Source of all values: a machine-learned model estimating the named method's output, not calculations or measurements. Some random noise has been added.

Here the film-substrate work of separation (including relaxation, with the impurity remaining on the surface where it is more stable) for Ce(111) in contact with rock salt-type ZrC(001) across an interface containing 9.0 atoms/nm² of Zr (remark: not checked against measurements) is given by ML-r2SCAN as 1.90 J/m2.
For Ag(111) on MgAl2O4(001) (spinel structure) with B at a coverage of 1/3 ML where the two meet (remark: this method failed a lab check: a work of adhesion's change between two substrates), we find the ML-r2SCAN+rVV10 interfacial work of separation (both surfaces relaxed, impurity retained by the one that binds it more strongly) to be 0.7 J/m².
Note that the ML-r2SCAN+rVV10 relaxed separation work for an interface holding 7.1 atoms of C per square nanometre between K(110) and FeB-type TiSi(001) (remark: this method has passed no lab check, and failed one on pairs that react) is 1.0 J/m2.
Estimated relaxed work of adhesion for Ni(111) on rutile-type TiO2(101) with 8.0e14 atoms/cm² of O where the two meet (remark: not checked against measurements) (ML-r2SCAN): about 0.5 J/m².
The ML-r2SCAN data give the impurity-modified work of separation for the V(110)/La2SiO5(-101) (X1 oxyorthosilicate structure) boundary decorated with 9.7 F atoms per square nanometre (remark: not checked against measurements) as 1.0 J/m2.
Q: What is the ML-r2SCAN+rVV10 relaxed film-substrate work of separation for a layer of Ag(001) on a substrate of CaF2(111) (fluorite structure) with a sheet density of 1.3e15 F atoms per cm² sandwiched between them (remark: this method failed a lab check: a work of adhesion's change between two substrates)? A: 0.5 J/m².
The relaxed separation work obtained with ML-r2SCAN for the Ag(111)/WB(112) (α-MoB structure) interface with Ti at a coverage of 3/4 ML (remark: not checked against measurements) is about 2.4 J/m².
The ML-r2SCAN functional places the relaxed work of separation for a layer of Mo(110) on a substrate of Co-ended FeSi-type CoSi(111) with C at 4.0 atoms per nm² sandwiched between them (remark: not checked against measurements) at about 3.54 J/m2.
